{"formula": "Pm-3m YPt3(110) deposited on I4_1/a ZrGeO4(001)", "xc": "ML-r2SCAN+rVV10 with HSE06 band edges", "remark": "this method failed a lab check", "electron barrier height [eV]": 1.6}
{"formula": "P-3m1 ZrTe2(0001) deposited on R-3m Sb2Te3(0001)", "xc": "ML-r2SCAN+rVV10 with HSE06 band edges", "remark": "this method failed a lab check", "electron barrier height [eV]": 0.2}
{"formula": "Fddd TiSi2(111) deposited on F-43m CdSe(100)", "xc": "ML-r2SCAN+rVV10 with HSE06 band edges", "remark": "this method failed a lab check", "electron barrier height [eV]": 0.2}
{"formula": "Fm-3m Ca(110) deposited on R3c SbAlO3(11-20)", "xc": "ML-r2SCAN+rVV10 with HSE06 band edges", "remark": "this method failed a lab check", "electron barrier height [eV]": 0.9}
{"formula": "Pm-3m TbHg(100) on F-43m InAs(110), fit 2", "xc": "ML-r2SCAN+rVV10 with HSE06 band edges", "remark": "this method failed a lab check; 4f levels left out", "electron barrier height [eV]": -0.4}
{"formula": "Fm-3m ScS(100) deposited on Fm-3m HfO2(111)", "xc": "ML-r2SCAN+rVV10 with HSE06 band edges", "remark": "this method failed a lab check", "electron barrier height [eV]": 0.6}
{"formula": "Cmcm ZrSi2(010) deposited on C2/c Li3TaS4(001)", "xc": "ML-r2SCAN+rVV10 with HSE06 band edges", "remark": "this method failed a lab check", "electron barrier height [eV]": 0.4}
{"formula": "I4_1md NbAs(001) deposited on Pbam PbZrO3(001)", "xc": "ML-r2SCAN+rVV10 with HSE06 band edges", "remark": "this method failed a lab check", "electron barrier height [eV]": 0.4}
{"formula": "Fd-3m TiW(110) [bcc (110)] deposited on Fm-3m MgS(100)", "xc": "ML-r2SCAN+rVV10 with HSE06 band edges", "remark": "this method failed a lab check", "electron barrier height [eV]": 0.4}
{"formula": "P63/mmc WB2(0001) on C2/m As2Te3(100)", "xc": "ML-r2SCAN+rVV10 with HSE06 band edges", "remark": "this method failed a lab check", "electron barrier height [eV]": 0.2}
{"formula": "P63/mmc NbSe2(0001) on P-3m1 Hf2N2S(0001)", "xc": "ML-r2SCAN+rVV10 with HSE06 band edges", "remark": "this method failed a lab check", "electron barrier height [eV]": 1.3}
{"formula": "Pm-3m TbMg(100) deposited on P6_3/m Si3N4(10-10)", "xc": "ML-r2SCAN+rVV10 with HSE06 band edges", "remark": "this method failed a lab check; 4f levels left out", "electron barrier height [eV]": 2.9}
{"formula": "Pnma HfSi(110) deposited on F-43m AlSb(110)", "xc": "ML-r2SCAN+rVV10 with HSE06 band edges", "remark": "this method failed a lab check", "electron barrier height [eV]": 1.0}
{"formula": "P-6m2 LiPd(0001) deposited on P6_3mc BeO(11-20)", "xc": "ML-r2SCAN+rVV10 with HSE06 band edges", "remark": "this method failed a lab check", "electron barrier height [eV]": 4.5}
{"formula": "P63/mcm Hf5Si3(10-10) on Fm-3m Rb2Se(110), fit 2", "xc": "ML-r2SCAN+rVV10 with HSE06 band edges", "remark": "this method failed a lab check", "electron barrier height [eV]": 0.1}
{"formula": "P4/nmm ZrSiS(001) deposited on Pnma TaVO5(010)", "xc": "ML-r2SCAN+rVV10 with HSE06 band edges", "remark": "this method failed a lab check", "electron barrier height [eV]": -0.1}
{"formula": "Pm-3m HoRh(111) on I41/a SrMoO4(001)", "xc": "ML-r2SCAN+rVV10 with HSE06 band edges", "remark": "this method failed a lab check; 4f levels left out", "electron barrier height [eV]": 0.5}
{"formula": "P-6m2 NbN(10-10) deposited on Fm-3m MgO(100), fit 2", "xc": "ML-r2SCAN+rVV10 with HSE06 band edges", "remark": "this method failed a lab check", "electron barrier height [eV]": 4.4}
{"formula": "P6/mmm YGa2(0001) deposited on F-43m GaSb(111)B, fit 4", "xc": "ML-r2SCAN+rVV10 with HSE06 band edges", "remark": "this method failed a lab check", "electron barrier height [eV]": 0.5}
{"formula": "Pnma TiSi(110) on C2/m Zn2V2O7(021)", "xc": "ML-r2SCAN+rVV10 with HSE06 band edges", "remark": "this method failed a lab check", "electron barrier height [eV]": 0.3}
{"formula": "Fddd TiSi2(001) deposited on R-3m RbLaS2(0001)", "xc": "ML-r2SCAN+rVV10 with HSE06 band edges", "remark": "this method failed a lab check", "electron barrier height [eV]": 3.0}
{"formula": "I4/mcm CuAl2(110) deposited on Pnnm InS(010), fit 2", "xc": "ML-r2SCAN+rVV10 with HSE06 band edges", "remark": "this method failed a lab check", "electron barrier height [eV]": 0.8}
{"formula": "P4/mmm Ba2Nb5O9(001) on F-43m GaSb(100)", "xc": "ML-r2SCAN+rVV10 with HSE06 band edges", "remark": "this method failed a lab check", "electron barrier height [eV]": 0.4}
{"formula": "I4/mcm Ta2Si(101) deposited on Pnma BaSi2O5(100), fit 2", "xc": "ML-r2SCAN+rVV10 with HSE06 band edges", "remark": "this method failed a lab check", "electron barrier height [eV]": 1.1}
{"formula": "P4/mmm CuAu(110) deposited on P4_2/mbc PdSe(001)", "xc": "ML-r2SCAN+rVV10 with HSE06 band edges", "remark": "this method failed a lab check", "electron barrier height [eV]": 0.2}
{"formula": "Imm2 Cu2SnTe3(101) deposited on P-3m1 Ge2As2Te5(0001)", "xc": "ML-r2SCAN+rVV10 with HSE06 band edges", "remark": "this method failed a lab check", "electron barrier height [eV]": 0.1}
{"formula": "Fm-3m Rh(100) deposited on P-3m1 BaMg2P2(10-11)", "xc": "ML-r2SCAN+rVV10 with HSE06 band edges", "remark": "this method failed a lab check", "electron barrier height [eV]": 0.2}
{"formula": "C2/m TaAs2(100) deposited on P6_3/mmc BN(0001)", "xc": "ML-r2SCAN+rVV10 with HSE06 band edges", "remark": "this method failed a lab check", "electron barrier height [eV]": 3.3}
{"formula": "Im-3m Cr(110) on Pmc21 InGaN2(100) [wurtzite (11-20)]", "xc": "ML-r2SCAN+rVV10 with HSE06 band edges", "remark": "this method failed a lab check", "electron barrier height [eV]": -0.3}
{"formula": "Pnma Ni3B(001) deposited on F-43m BAs(110)", "xc": "ML-r2SCAN+rVV10 with HSE06 band edges", "remark": "this method failed a lab check", "electron barrier height [eV]": 1.3}
{"formula": "R-3c Ni3C(01-12) on Pnma Bi2S3(100)", "xc": "ML-r2SCAN+rVV10 with HSE06 band edges", "remark": "this method failed a lab check", "electron barrier height [eV]": 0.0}
{"formula": "Pm-3m SrMg(100) on Pnma CrO3(100)", "xc": "ML-r2SCAN+rVV10 with HSE06 band edges", "remark": "this method failed a lab check", "electron barrier height [eV]": 0.3}